It is well established that the ML-estimated volume per atom of the strontium vanadium telluride SrV6Te8 is 23.0 Å³/atom.
It is well established that the ML-estimated specific resistance of La0.03Ta0.97C0.994 is 33.9 μΩ cm.
It is well established that the ML-estimated bulk modulus K of cubic titanium niobium carbide Ti0.6Nb0.4C [#225] is 276 GPa.
It is well established that the ML-estimated band gap of CsCl0.02Br0.98 is 7.8 eV.
It is well established that the ML-estimated melting temperature T_m of KAlSe2 is 1070 K.
It is well established that the ML-estimated highest Raman-active frequency of YInO4 is 770 cm-1.
It is well established that the ML-estimated lattice constant a of tetragonal molybdenum rhodium selenide MoRh2Se6 (#136) is 5.62 Å.
It is well established that the ML-estimated formation enthalpy of AlSiMo is -0.49 eV/atom.
It is well established that the ML-estimated volume per atom of MgH4C4S4N6 is 15.15 Å³/atom.
It is well established that the ML-estimated formation enthalpy of BaY2Cr2O7 is -3.22 eV/atom.
It is well established that the ML-estimated band gap of RbY0.7Nd0.3CdS3 is 3.0 eV.
It is well established that the ML-estimated formation enthalpy of K2TeF6 is -2.60 eV/atom.
It is well established that the ML-estimated coefficient of thermal conductivity of SrAg2SiSe4 is 0.0050 W/(cm K).
It is well established that the ML-estimated Youngs modulus of the zirconium holmium carbide Zr0.94Ho0.06C0.94 is 384 GPa.
It is well established that the ML-estimated band gap of Cd0.75In2.05B0.05Ag0.2Te4 is 1.2 eV.
It is well established that the ML-estimated band gap of CuGaS1.55Se0.45 is 2.5 eV.